Surrogate-model predictions

formula	space group	system	theory	remark	result
β-Ga2O3	-	Sn_Ga-Li_i complex	estimated HSE06	-	binding energy of the pair in charge state 0 -0.27 eV
β-Si3N4	-	Sn on Si's site next to interstitial H	ML-estimated HSE06	shallow levels aren't counted	transition level above valence band (+1/-1) 2.87 eV
bixbyite Sc2O3	-	Fe atom at an interstitial site paired with a Fe interstitial	estimated HSE06	shallow levels aren't counted	transition level above valence band (+3/+2) 2.26 eV
monoclinic ZrO2	-	B_Zr-W_Zr pair	ML-HSE06	-	binding energy (attraction positive) for B_Zr(-1) + W_Zr(+1) → B_Zr–W_Zr(0) 0.61 eV
4H-SiC	-	one Sb atom in place of a host C atom in the first coordination shell of substitutional Al on the Si site	ML-HSE06	shallow levels aren't counted	(+2/+1) level measured from the valence band maximum 0.18 eV
α-Al2O3	R-3c	nearest-neighbour pair of a single I atom replacing O and the Ti-on-Al substitution	surrogate HSE06	-	binding energy, neutral complex from neutral partners 2.62 eV
monoclinic HfO2	P21/c	S atom occupying an O site beside Re substituting for Hf	surrogate HSE06	-	pair binding energy (Re_Hf(-2) + S_O(0) → Re_Hf–S_O(-2)) 1.28 eV
GaN	-	-4 state of Ni_Ga–V_Ga pair, wurtzite	ML-predicted r2SCAN	-	long-range migration barrier 2.19 eV
α-quartz SiO2	-	N on O's site next to interstitial N	ML-predicted HSE06	-	association energy for N_O(0) + N_i(0) → N_O–N_i(0) 2.66 eV
diamond cubic Si	Fd-3m	first-neighbour pair formed by the Na interstitial and one Ag atom in place of a host Si atom	ML-estimated HSE06	shallow levels aren't counted	depth of the -1/-2 level below the CBM 0 eV
bixbyite Y2O3	-	nearest-neighbor pair of a W_Y substitution and substitutional La on the Y sublattice	ML-predicted HSE06	shallow levels aren't counted	energy of the +3/+2 transition above the valence band top 2.3 eV
HfZrO4	Pc	first-neighbour pair formed by a single Li atom replacing Zr and N occupying one O site, an ordered alloy	estimated HSE06	-	complex binding energy, Li_Zr(0) + N_O(+4) → Li_Zr–N_O(+4) 4.23 eV